Estimated by a model fitted to DFT

{"compound": "MoN (10-10)/AlInN₂ (100) [wurtzite (11-20)] interface", "method": "surrogate r²SCAN+rVV10", "remark": "this method failed a lab check: work of separation", "ideal work of separation (W_sep) [J m-2]": 2.8}
{"compound": "Co₂MnGe (100)/Ba₃V₂O₈ (01-12) interface", "method": "surrogate r²SCAN+rVV10", "remark": "this method failed a lab check: work of separation", "ideal work of separation (W_sep) [J m-2]": 1.2}
{"compound": "TmAu (100)/Ba₃GeO (010) interface", "method": "surrogate r²SCAN+rVV10", "remark": "this method failed a lab check: work of separation", "ideal work of separation (W_sep) [J m-2]": 1.3}
{"compound": "tetragonal GeO₂ (110)/AgAlO₂ (10-10) interface", "method": "surrogate r²SCAN+rVV10", "ideal work of separation (W_sep) [J m-2]": 0.5}